Neural-network predictions for possibly hypothetical materials (not simulated directly):

Calculations on TaNb3Ni6Ir4Pd2 in Amm2 with ML-DFT-r2SCAN yield an E_coh (SOC) of 5.9 eV per atom. Calculations on RhPd2Al4 in Cmmm with ML-DFT-r2SCAN yield an E_coh (SOC) of 4.8 eV per atom. With ML-DFT-r2SCAN, we obtain for Al3Cu4IrPd3Rh4 in Amm2 an E_coh (SOC) of 4.8 eV per atom. With ML-DFT-r2SCAN, we obtain for NaRhGeO4 in P4122 an E_coh (SOC) of 4.6 eV per atom. Calculations on Ca4Zn2AgGe3 in Ima2 with ML-DFT-r2SCAN yield an E_coh (SOC) of 3.1 eV per atom. With ML-r2SCAN+rVV10, we obtain for Al3In2Sb2As3 in C2/c an E_coh (SOC) of 3.4 eV per atom. With ML-DFT-r2SCAN, we obtain for C8H8O3 in P-1 an E_coh (SOC) of 4.9 eV per atom. Calculations on Ce6Zr4Cu11Si2 in C2/m with ML-DFT-r2SCAN yield an E_coh (SOC) of 4.6 eV per atom. Calculations on Rb2CaSnTe4 in I-42m with ML-r2SCAN+rVV10 yield an E_coh (SOC) of 3.1 eV per atom. Calculations on La2MgPt2Au3 in Cmmm with ML-DFT-r2SCAN yield an E_coh (SOC) of 4.7 eV per atom. Calculations on Mn2Au3 in P4/nmm with ML-DFT-r2SCAN yield an E_coh (SOC) of 3.7 eV per atom. Calculations on Hf9Mo4Zn in P63/mmc with ML-DFT-r2SCAN yield an E_coh (SOC) of 5.7 eV per atom. Calculations on Ta3In in P4/mmm with ML-DFT-r2SCAN yield an E_coh (SOC) of 6.2 eV per atom. Calculations on Ca3ZnTe4 in P4/mmm with ML-r2SCAN+rVV10 yield an E_coh (SOC) of 3.6 eV per atom. With ML-DFT-r2SCAN, we obtain for VW2Cr in P4/mmm an E_coh (SOC) of 5.8 eV per atom. Calculations on SrRhPb in P-62m with ML-DFT-r2SCAN yield an E_coh (SOC) of 3.5 eV per atom. Calculations on Fr3ReF8 in P63mc with ML-DFT-r2SCAN yield an E_coh (SOC) of 4.2 eV per atom. With ML-DFT-r2SCAN, we obtain for Pt4CuZn5 in P4/mmm an E_coh (SOC) of 3.7 eV per atom. Calculations on Zr8SbTe2Pt in P21/c with ML-DFT-r2SCAN yield an E_coh (SOC) of 5.5 eV per atom. With ML-DFT-r2SCAN, we obtain for Ca16Th4CN13 in P6/mmm an E_coh (SOC) of 4.8 eV per atom. Calculations on La2TiIn2AgPtAu in I4/mmm with ML-DFT-r2SCAN yield an E_coh (SOC) of 4.2 eV per atom. With ML-DFT-r2SCAN, we obtain for K3NaMn20Ge12 in P63/mmc an E_coh (SOC) of 3.3 eV per atom. Calculations on SrHfPt4Ge2 in Amm2 with ML-DFT-r2SCAN yield an E_coh (SOC) of 5.3 eV per atom. Calculations on Ru2TaAl in I4/mmm with ML-DFT-r2SCAN yield an E_coh (SOC) of 6.7 eV per atom.